Mg3Zn2Si (Fd-3m) | ML-r2SCAN | reflectance at the dip: 66.1 %